Calculated results with some random noise added

Task: estimate the approximate HSE06 hybrid DFT result for a Si–Si defect pair (Si_B–Si_B) in cubic BN.
Answer: pairing energy (neutral defects, energy cost of separating the pair) 2.67 eV

Q: What does approximate r2SCAN meta-GGA give for Cu migration by the interstitial mechanism in Al2O3 (R-3c) (corundum, charge +2, unpaired electrons: 1)?
A: The energy barrier for three-dimensional migration is 1.94 eV.

Q: What does approximate HSE06 hybrid DFT give for a Sn–Te defect pair (Sn_Si–Te_Si) in Si-I?
A: The (2+/+) thermodynamic transition level above the valence band edge is 0.78 eV.

Task: estimate the approximate HSE06 hybrid DFT result for O vacancy in HfO2 (Pca21).
Answer: (0/-) thermodynamic transition level above the valence band edge 5.78 eV